Estimates, from a fitted model

For each compound: ML-estimated thermal conductivity [W/(m K)]; ML-estimated enthalpy of formation [eV per atom]; ML-estimated Debye temperature [K]
CsMn4H4BrN2O3: 1.9 -1.18 277
KSbSe2O: 1.0 -0.94 171
Sr2PtO4: 2.8 -2.21 376
Ce0.99Pr0.01SbSe2O: 0.76 -1.80 212
PrHfCd: 9 -0.23 194
BaMg(SiO3)2: 2.5 -3.32 475
Lu2In9GeSb3O26: 2.3 -2.12 428
Be3Cd3Sn3As8: 2.1 -0.17 267
CeFeO3: 5.6 -2.88 448
In7AlAs8: 7.1 -0.33 251
YS0.96Se0.04: 29 -2.29 318
La2P6Sb2Zn9: 2.2 -0.58 308
RbGd(SO4)2: 2.4 -2.36 336
CaO11P2Ta2: 2.8 -2.96 460
B2As2PdO10: 7.4 -1.64 396
NaAg3Te2: 0.30 -0.36 142
Zr0.73Sc0.27O1.9091: 3.3 -3.81 588
Y0.99Nd0.01VO4: 9 -3.20 473
Li3Bi2I6Cl3: 0.37 -1.00 143
LaFeSb: 2.3 -0.74 238
Li3ScGe7O17: 3.6 -2.25 517
Co2.76Ga0.24S4: 5.0 -0.57 415
Zr0.95Y0.05O1.91: 4.7 -3.81 565
Ag2PdTe3: 10 -0.18 165
Zn0.81Cd0.19Te: 3.4 -0.57 207
Yb0.8Eu0.2Mn2O2: 2.8 -2.10 352
Ca3Sn2P4 (P2_1/c): 2.1 -0.91 330
PdBr3: 1.7 -0.39 139
InAgSnSe4: 0.9 -0.46 173
Na4Zn5TeSe6: 1.0 -0.97 219
CdCoSiSb2As: 1.8 -0.16 269
K2Tb6Cr6TeC11: 4.7 -0.44 362